Surrogate-model predictions

* Pm-3m BaNbO3(100) on top of Im-3m Mo(100): estimated r²SCAN+rVV10 ideal work of separation (W_sep) 2.9 J m-2
* I4/mcm Ta2Si(211) on top of Fm-3m Au(111): estimated r²SCAN+rVV10 ideal work of separation (W_sep) 3.3 J m-2
* Im-3m Li(100) on top of R-3c Ni3C(10-14): estimated r²SCAN+rVV10 ideal work of separation (W_sep) 3.1 J m-2
* Fm-3m LaSb(100) on P63/m Nb3Se4(10-10): estimated r²SCAN+rVV10 ideal work of separation (W_sep) 1.1 J m-2
* Fd-3m YIr2(110) on P63/mmc Cd(10-10): estimated r²SCAN+rVV10 ideal work of separation (W_sep) 3 J m-2
* P-6m2 NbN(10-11) on top of P63/mmc Nb2AlC(0001): estimated r²SCAN+rVV10 ideal work of separation (W_sep) 4.5 J m-2
* Ir(001) coating on YAlO3(001): estimated r²SCAN+rVV10 (remark: this method failed a lab check: a work of adhesion's change between two substrates) separation work 1.9 J m-2
* Fm-3m Pt(111) on top of Pa-3 SrN2O6(111): estimated r²SCAN+rVV10 (remark: this method failed a lab check: work of separation) ideal work of separation (W_sep) 0.5 J m-2